Within ML-DFT (r2SCAN), Co2PdSn4 in R-3m, rhombohedral is found to have an estimated VBM–CBM gap of 0.0 eV.

V8AlGe2 in P6/mmm, hexagonal was studied in ML-DFT (r2SCAN), where its estimated VBM–CBM gap equals 0.0 eV.

Ir4Zn3Ga in Im-3m, cubic was studied in ML-OFR2, where its estimated VBM–CBM gap equals 0.0 eV.

Within ML-DFT (r2SCAN), V4In16B11S2 in Pmma is found to have an estimated VBM–CBM gap of 0.0 eV.